1. In0.125Al0.125Ga0.75Sb/Hg0.5Mg0.5S0.625Te0.375 grown on GaSb(001): ML-HSE06+SOC (remark: this method failed a lab check) band offset CBM(Hg0.5Mg0.5S0.625Te0.375) − CBM(In0.125Al0.125Ga0.75Sb) -0.54 eV
2. Sr2ZnSi3(SbO4)6 (#1): ML-r2SCAN E_f -2.15 eV per atom
3. melt-quenched amorphous Ba44.2Ge3.8O51.9: ML-r2SCAN+rVV10 (remark: a learned potential made the glass) E-modulus 37.8 GPa
4. Ho2O2Se(01-11) on top of gadolinium scandate (001), fit 2: ML-r2SCAN+rVV10 with HSE06 band edges (remark: 4f levels left out) band offset VBM(Ho2O2Se) − VBM(GdScO3) 1.69 eV